Estimates for ideal, clean interfaces

{"compound": "Fm-3m NbN(100) on P6/mmm TaB2(0001)", "method": "estimated r²SCAN+rVV10", "ideal work of separation (W_sep) [J/m^2]": 3.17}
{"compound": "CdSe(11-20) (P63mc) on YAlO3(001) (Pnma)", "method": "estimated r²SCAN+rVV10", "ideal work of separation (W_sep) [J/m^2]": 0.5}
{"compound": "LaGa2(10-11) (P6/mmm) on Fe3Si(100) (Fm-3m)", "method": "estimated r²SCAN+rVV10", "ideal work of separation (W_sep) [J/m^2]": 2.85}
{"compound": "R-3m As(0001) on P6/mmm HfB2(0001)", "method": "estimated r²SCAN+rVV10", "ideal work of separation (W_sep) [J/m^2]": 2.18}
{"compound": "Cu3Au(100) (Pm-3m) on Tm2O2S(0001) (P-3m1)", "method": "estimated r²SCAN+rVV10", "remark": "this method failed a lab check: work of separation", "ideal work of separation (W_sep) [J/m^2]": 1.46}
{"compound": "RbBr(100) (Fm-3m) on MgGeN2(010) (Pna21)", "method": "estimated r²SCAN+rVV10", "ideal work of separation (W_sep) [J/m^2]": 0.35}
{"compound": "PdCoO2(01-12) (R-3m) on Ti6O(0001) (P-31c)", "method": "estimated r²SCAN+rVV10", "ideal work of separation (W_sep) [J/m^2]": 5.11}
{"compound": "F-43m SiGe(110) on Immm Sr2PdO3(001)", "method": "estimated r²SCAN+rVV10", "ideal work of separation (W_sep) [J/m^2]": 0.58}
{"compound": "Ir(111) (Fm-3m) on Al2O3(0001) (R-3c)", "method": "estimated r²SCAN+rVV10", "remark": "this method failed a lab check: work of separation", "ideal work of separation (W_sep) [J/m^2]": 1.85}
{"compound": "NbGa3(001) (I4/mmm) on ZrW2(100) (Fd-3m)", "method": "estimated r²SCAN+rVV10", "ideal work of separation (W_sep) [J/m^2]": 4.55}
{"compound": "Sr(10-10) (P63/mmc) on NdGa2(0001) (P6/mmm)", "method": "estimated r²SCAN+rVV10", "ideal work of separation (W_sep) [J/m^2]": 1.91}
{"compound": "SrSn2As2(0001) (R-3m) on LaZn5(10-10) (P6/mmm)", "method": "estimated r²SCAN+rVV10", "ideal work of separation (W_sep) [J/m^2]": 1.28}
{"compound": "Pd3Sn(111) (Pm-3m) on Mo3Si(110) (Pm-3n)", "method": "estimated r²SCAN+rVV10", "ideal work of separation (W_sep) [J/m^2]": 3.68}
{"compound": "Ni2B(101) (I4/mcm) on BiInO3(110) (Pna21)", "method": "estimated r²SCAN+rVV10", "remark": "this method failed a lab check: work of separation", "ideal work of separation (W_sep) [J/m^2]": 1.27}
{"compound": "interface between Os(0001) and MgF2(110)", "method": "estimated r²SCAN+rVV10", "remark": "this method failed a lab check: a work of adhesion's change between two substrates", "separation work [J/m^2]": 0.71}
{"compound": "I4/mmm WSi2(001) on Fm-3m Rb2SnCl6(100)", "method": "estimated r²SCAN+rVV10", "remark": "this method failed a lab check: work of separation", "ideal work of separation (W_sep) [J/m^2]": 0.29}
{"compound": "Mg(0001) (P63/mmc) on AcOCl(001) (P4/nmm)", "method": "estimated r²SCAN+rVV10", "remark": "this method failed a lab check: work of separation", "ideal work of separation (W_sep) [J/m^2]": 0.17}
{"compound": "YSi(010) (Cmcm) on MoO3(100) (Pnma)", "method": "estimated r²SCAN+rVV10", "remark": "this method failed a lab check: work of separation", "ideal work of separation (W_sep) [J/m^2]": 3.09}
{"compound": "NbAu2(11-20) (P6/mmm) on Li2Se(111) (Fm-3m)", "method": "estimated r²SCAN+rVV10", "remark": "this method failed a lab check: work of separation", "ideal work of separation (W_sep) [J/m^2]": 0.95}
{"compound": "V3Sn(111) (Pm-3n) on SnSe2(0001) (P-3m1)", "method": "estimated r²SCAN+rVV10", "remark": "this method failed a lab check: work of separation", "ideal work of separation (W_sep) [J/m^2]": 3.52}
{"compound": "LaCuO3(01-12) (R-3c) on SrPd2(100) (Fd-3m)", "method": "estimated r²SCAN+rVV10", "ideal work of separation (W_sep) [J/m^2]": 3.62}
{"compound": "Pm-3m RuAl(110) on C2/c Ba2ZnO3(010)", "method": "estimated r²SCAN+rVV10", "remark": "this method failed a lab check: work of separation", "ideal work of separation (W_sep) [J/m^2]": 0.83}
{"compound": "PrAlO3(10-14) (R-3c) on GeSe(001) (Pnma)", "method": "estimated r²SCAN+rVV10", "ideal work of separation (W_sep) [J/m^2]": 0.51}
{"compound": "ZnF2(101) (P42/mnm) on Cu2HgSiTe4(110) (I-42m)", "method": "estimated r²SCAN+rVV10", "ideal work of separation (W_sep) [J/m^2]": 0.39}
{"compound": "Rh(111) (Fm-3m) on YB2(11-20) (P6/mmm)", "method": "estimated r²SCAN+rVV10", "ideal work of separation (W_sep) [J/m^2]": 4.39}
{"compound": "interface between Cu3Au(111) and Sr-terminated SrMoO3(001)", "method": "estimated r²SCAN+rVV10", "remark": "this method has passed no lab check, and failed one on pairs that react", "separation work [J/m^2]": 1.27}
{"compound": "Co2Si(100) (Pnma) on K(110) (Im-3m)", "method": "estimated r²SCAN+rVV10", "ideal work of separation (W_sep) [J/m^2]": 1.25}
{"compound": "MoSi2(001) (I4/mmm) on Pm(0001) (P63/mmc)", "method": "estimated r²SCAN+rVV10", "ideal work of separation (W_sep) [J/m^2]": 3.44}
{"compound": "TaAs2(20-1) (C2/m) on Li3N(11-20) (P6/mmm)", "method": "estimated r²SCAN+rVV10", "remark": "this method failed a lab check: work of separation", "ideal work of separation (W_sep) [J/m^2]": 1.67}
{"compound": "V3B2(110) (P4/mbm) on AlTi4N3(0001) (P63/mmc)", "method": "estimated r²SCAN+rVV10", "ideal work of separation (W_sep) [J/m^2]": 5.78}
{"compound": "NbB2(11-20) (P6/mmm) on CaMg2As2(10-11) (P-3m1)", "method": "estimated r²SCAN+rVV10", "remark": "this method failed a lab check: work of separation", "ideal work of separation (W_sep) [J/m^2]": 1.29}
{"compound": "CaZn2As2(10-11) (P-3m1) on AlN(10-10) (P63mc)", "method": "estimated r²SCAN+rVV10", "ideal work of separation (W_sep) [J/m^2]": 1.21}